Values estimated by a neural network for known or invented materials (not first-principles results)

Calculations on the In0.3125Al0.5625Ga0.125P/GaP interface, coherently strained to (001)-oriented GaP with ML-HSE06 with spin–orbit coupling (remark: this method failed a lab check) yield a CBO (GaP relative to In0.3125Al0.5625Ga0.125P) of 0.41 eV.

With ML-HSE06 with spin–orbit coupling, we obtain for the GaSb/GaAs1−xSbx (x = 0.375) interface, coherently strained to (001)-oriented InP (remark: this method failed a lab check) a CBO (GaAs0.625Sb0.375 relative to GaSb) of -0.50 eV.

With ML-HSE06 with spin–orbit coupling, we obtain for the Si1−xGex (x = 0.75)/Si1−xGex (x = 0.28125) interface, coherently strained to (001)-oriented Si0.59Ge0.41 (remark: this method failed a lab check) a CBO (Si0.71875Ge0.28125 relative to Si0.25Ge0.75) of -0.30 eV.

With ML-HSE06 with spin–orbit coupling, we obtain for the In0.125Al0.1875Ga0.6875As0.1875Sb0.8125/In0.3125Al0.6875As0.1875Sb0.8125 interface, coherently strained to (110)-oriented InAs0.0625P0.9375 (remark: this method failed a lab check) a CBO (In0.3125Al0.6875As0.1875Sb0.8125 relative to In0.125Al0.1875Ga0.6875As0.1875Sb0.8125) of 0.05 eV.

Calculations on the InAs/InxGa1−xAs (x = 0.5) interface, coherently strained to (001)-oriented GaAs0.6875Sb0.3125 with ML-HSE06 with spin–orbit coupling (remark: this method failed a lab check) yield a CBO (In0.5Ga0.5As relative to InAs) of 0.22 eV.

Calculations on In0.625Al0.375As0.875P0.125/ZnS0.125Se0.875 on GaP0.625Sb0.375(001) with ML-HSE06 with spin–orbit coupling (remark: this method failed a lab check) yield a CBO (ZnS0.125Se0.875 relative to In0.625Al0.375As0.875P0.125) of 0.14 eV.

With ML-HSE06 with spin–orbit coupling, we obtain for the AlP1−xSbx (x = 0.375)/Si1−xGex (x = 0.625) interface, coherently strained to (110)-oriented Ge (remark: this method failed a lab check) a CBO (Si0.375Ge0.625 relative to AlP0.625Sb0.375) of 0.15 eV.

With ML-HSE06 with spin–orbit coupling, we obtain for the GaAs1−xSbx (x = 0.75)/Al0.875Ga0.125As0.4375Sb0.5625 interface, coherently strained to (001)-oriented InAs (remark: this method failed a lab check) a CBO (Al0.875Ga0.125As0.4375Sb0.5625 relative to GaAs0.25Sb0.75) of 0.46 eV.

With ML-HSE06 with spin–orbit coupling, we obtain for the Ge1−xSnx (x = 0.125)/AlAs1−xSbx (x = 0.1875) interface, coherently strained to (001)-oriented InSb (remark: this method failed a lab check) a CBO (AlAs0.8125Sb0.1875 relative to Ge0.875Sn0.125) of 0.85 eV.

Calculations on the GaAs/Si0.5Ge0.40625Sn0.09375 interface, coherently strained to (110)-oriented GaAs with ML-HSE06 with spin–orbit coupling (remark: this method failed a lab check) yield a CBO (Si0.5Ge0.40625Sn0.09375 relative to GaAs) of -0.13 eV.

With ML-HSE06 with spin–orbit coupling, we obtain for the InxAl1−xP (x = 0.6875)/In0.375Ga0.625As0.8125P0.1875 interface, coherently strained to (001)-oriented InP (remark: this method failed a lab check) a CBO (In0.375Ga0.625As0.8125P0.1875 relative to In0.6875Al0.3125P) of -0.62 eV.

With ML-HSE06 with spin–orbit coupling, we obtain for the AlxGa1−xAs (x = 0.125)/AlAs1−xSbx (x = 0.1875) interface, coherently strained to (001)-oriented GaAs (remark: this method failed a lab check) a CBO (AlAs0.8125Sb0.1875 relative to Al0.125Ga0.875As) of -0.06 eV.

With ML-HSE06 with spin–orbit coupling, we obtain for the GaN/In0.3125Al0.25Ga0.4375N interface, coherently strained to (10−10)-oriented ZnO (remark: this method failed a lab check) a CBO (In0.3125Al0.25Ga0.4375N relative to GaN) of -0.44 eV.

Calculations on the Al0.125Ga0.875As0.125Sb0.875/Hg0.3125Cd0.6875S0.375Se0.625 interface, coherently strained to (001)-oriented AlAs with ML-HSE06 with spin–orbit coupling (remark: this method failed a lab check) yield a CBO (Hg0.3125Cd0.6875S0.375Se0.625 relative to Al0.125Ga0.875As0.125Sb0.875) of -1.04 eV.

Calculations on the ZnxCd1−xSe (x = 0.375)/Zn0.4375Cd0.1875Mg0.375Se interface, coherently strained to (110)-oriented GaAs with ML-HSE06 with spin–orbit coupling (remark: this method failed a lab check) yield a CBO (Zn0.4375Cd0.1875Mg0.375Se relative to Zn0.375Cd0.625Se) of 0.51 eV.

Calculations on GaSb/In0.75Al0.25P on GaAs(001) with ML-HSE06 with spin–orbit coupling (remark: this method failed a lab check) yield a CBO (In0.75Al0.25P relative to GaSb) of 0.04 eV.